Approximate values: calculated results with some random noise added.

At the approximate r2SCAN with HSE06 band edges level, the barrier height ΦBn for NbRh in contact with Ge (111) (remark: this method failed its lab check) is about 0.75 eV.
When the complex formed by N on the O site and an O-site vacancy in hafnon (HfSiO4) is treated with approximate hybrid DFT (HSE06), the metastable E_CBM - E(0/−) is about 3.21 eV.
The predicted barrier height ΦBn for a hexagonal YSi2 (11-20) contact to InN (10-10) (remark: this method failed a lab check: a barrier's change between two metals on one substrate), using approximate r2SCAN+rVV10 with HSE06 band edges, is -0.74 eV.
Based on approximate DFT (r2SCAN), the diffusion activation energy for Zn migration by the vacancy mechanism in Ru (P63/mmc, hcp, on Ru's site, paired with a vacancy of Ru) is estimated at about 5.0 eV.
If you need the Ec(In0.75Al0.25As0.75P0.25) - Ec(InP) for the InP/In0.75Al0.25As0.75P0.25 heterojunction, coherently strained to (001)-oriented InP, approximate HSE06 with spin–orbit coupling gives about 0.04 eV.
The approximate hybrid DFT (HSE06) functional places the binding energy Eb (neutral defects, energy released on pairing) for the complex formed by C on the Si site and a Si-site vacancy in beta-Si3N4 (remark: C_Si–v_Si can rearrange into a lower defect; v_Si can rearrange into a lower defect) at 2.1 eV.
In this work, the barrier height ΦBn for the Y2O3 (110)–CuAu (101) interface at the approximate r2SCAN+rVV10 with HSE06 band edges level is about 3.20 eV.
For the Ev(GaAs0.5625P0.4375) - Ev(In0.25Ga0.75P) of the GaAsP (P fraction 0.4375)/InGaP (In fraction 0.25) heterojunction, coherently strained to (001)-oriented GaAs, approximate HSE06 with spin–orbit coupling yields about 0.18 eV.
What does approximate hybrid DFT (HSE06) give for the E_CBM - E(2−/3−) of the complex formed by N on the O site and an O-site vacancy in hexagonal La2O3 (#164) (remark: a level of N_O–v_O may be missing)? about 0.15 eV.
Using approximate DFT (r2SCAN), we find that the binding energy Eb (Nb_{Hf}⁺ + O_{i}⁰ → (Nb_{Hf}–O_{i})⁺, energy released on pairing) for the complex formed by Nb on the Hf site and a native O interstitial in baddeleyite-type HfO2 (remark: Nb_Hf–O_i(+1) is lower with its parts further apart) is -0.39 eV.
